Machine-learning estimates for possibly hypothetical materials (not first-principles results)

Task: estimate the ML-r²SCAN result for MnCu48Sn15 (#42).
Answer: estimated Eg 0.00 eV

Task: estimate the ML-r²SCAN result for a dilute As dopant in In (#139).
Answer: solution energy relative to the elemental solute 0.44 eV

Q: What does ML-r2SCAN+rVV10 give for MgCd2GeTe2S2 (#5)?
A: The formation energy is -0.63 eV atom⁻¹.

Q: What does ML-HSE06 give for CdPoGeS4 (#74)?
A: The estimated Eg is 0.53 eV.